These calculated values have been blurred a little, so none is exact

Compound, Space group, System, Functional, Remark, Result
monoclinic HfO2, P2_1/c, Lu_{Hf}-Lu_{Hf}, approximate hybrid DFT (HSE06), the host may rearrange around Lu_Hf–Lu_Hf(+1); a lower state of Lu_Hf–Lu_Hf(+1) may be missing, binding energy of the complex for Lu_{Hf} (q = 0) + Lu_{Hf} (q = +1) -> (Lu_{Hf}-Lu_{Hf}) (q = +1) (energy released on pairing) 1.59 eV
zincblende GaAs, F-43m, Si_{Ga}-As_{Ga}, approximate hybrid DFT (HSE06), -, double donor level (+1/+2) above Ev 0.86 eV
α-quartz GeO2, P3_121, H_{i}-Si_{Ge}, approximate hybrid DFT (HSE06), the host may rearrange around Si_Ge–H_i(-1), transition level (-1/+1) above Ev 4.38 eV
monoclinic Ga2O3, -, S_{O}-Fe_{Ga}, approximate hybrid DFT (HSE06), Fe_Ga–S_O(+5) may not be converged; Fe_Ga–S_O(+4) may not be converged; the host may rearrange around Fe_Ga–S_O(+5), transition level (+4/+5) above Ev 0.74 eV
m-ZrO2, -, N_{O}-Ca_{Zr}, approximate hybrid DFT (HSE06), Ca_Zr–N_O(+5) may not be converged; the host may rearrange around Ca_Zr(0), binding energy of the complex for Ca_{Zr} (q = 0) + N_{O} (q = +5) -> (Ca_{Zr}-N_{O}) (q = +5) (energy released on pairing) 1.17 eV
hexagonal GaN, -, Sc_{Ga}-Mn_{Ga}, approximate hybrid DFT (HSE06), -, binding energy of the complex for EF at the VBM (energy released on pairing) -0.14 eV
ordered ferroelectric HfZrO4, -, "Zn_{i} migration, q = 0", approximate DFT (r2SCAN), -, barrier to migration in the [1 0 0] direction 1.2 eV
zincblende InP, F-43m, V_{P}-Sn_{In}, approximate hybrid DFT (HSE06), at or just beyond a band edge in HSE06, acceptor level (-1/0) above Ev 1.32 eV
Al2O3, C2/m, "Zr migration by the vacancy mechanism, θ-phase, on Al's site, paired with a vacancy of Al, charge -2", approximate hybrid DFT (HSE06), -, barrier to migration in the [0 1 0] direction 2.31 eV
AlAs, F-43m, "Au migration by the interstitial mechanism, zinc-blende, charge +1", approximate hybrid DFT (HSE06), -, 3D migration barrier 0.27 eV
ordered zincblende InGaAs2, -, "Sb_{i} migration, q = +1", approximate DFT (r2SCAN), "The search reached its limit of time before it had tried every likely hop, so a lower path is likelier than usual", barrier to migration in the [1 0 0] direction 1 eV
diamond cubic Si, Fd-3m, As on Si's site next to Te on Si's site, approximate hybrid DFT (HSE06), -, binding energy of the complex for neutral defects (energy released on pairing) 1.04 eV
bulk 2H-WS2, -, "Ti_{i} migration, q = +2, unpaired electrons: 2", approximate DFT (r2SCAN), "r2SCAN's barrier changed by -0.15 eV from the smaller supercell to the larger, so it may not be converged in the cell's size", migration barrier in the (0 0 1) plane 0.74 eV
4H-SiC, P63mc, Cl on C's site next to interstitial H, approximate hybrid DFT (HSE06), Cl_C–H_i(+4) may not be converged, binding energy of the complex for Cl_{C} (q = +3) + H_{i} (q = +1) -> (Cl_{C}-H_{i}) (q = +4) (energy released on pairing) -0.58 eV
2H-WSe2, -, P_{Se}-P_{Se}, approximate hybrid DFT (HSE06), P_Se–P_Se(-1) has its parts in two layers; P_Se–P_Se(-2) has its parts in two layers, double acceptor level (-2/-1) above Ev -0.03 eV
cubic In2O3, -, H_{i}-Hf_{In}, approximate hybrid DFT (HSE06), -, binding energy of the complex for Hf_{In} (q = +1) + H_{i} (q = +1) -> (Hf_{In}-H_{i}) (q = +2) (energy released on pairing) 0.2 eV
wurtzite AlN, -, "Zn_{i} migration, q = +2", approximate DFT (r2SCAN), -, migration barrier in the (0 0 1) plane 1.04 eV
hafnon (HfSiO4), -, Si_{Hf}-F_{O}, approximate hybrid DFT (HSE06), -, donor level (0/+1) above Ev 5.08 eV
2H-MoS2, P63/mmc, C on S's site next to Se on S's site, approximate hybrid DFT (HSE06), C_S–Se_S(-2) has its parts in two layers, binding energy of the complex for C_{S} (q = -2) + Se_{S} (q = 0) -> (C_{S}-Se_{S}) (q = -2) (energy released on pairing) -0.15 eV
bixbyite Y2O3, -, "C_{i} migration, q = +4", approximate DFT (r2SCAN), -, 3D migration barrier 1.84 eV
low quartz (SiO2), -, V_{Si}-S_{O}, approximate hybrid DFT (HSE06), -, binding energy of the complex for S_{O} (q = 0) + V_{Si} (q = 0) -> (S_{O}-V_{Si}) (q = 0) (energy released on pairing) 6.64 eV
h-BN, P63/mmc, Mg on B's site next to interstitial H, approximate hybrid DFT (HSE06), -, binding energy of the complex for Mg_{B} (q = 0) + H_{i} (q = +1) -> (Mg_{B}-H_{i}) (q = +1) (energy released on pairing) 2.22 eV
beta-Si3N4, -, O_{i}-Ge_{Si}, approximate hybrid DFT (HSE06), -, binding energy of the complex for EF at the VBM (energy released on pairing) 0.02 eV
rutile SnO2, P4_2/mnm, Sb_{Sn}-Ga_{Sn}, approximate hybrid DFT (HSE06), -, donor level (0/+1) above Ev 0.23 eV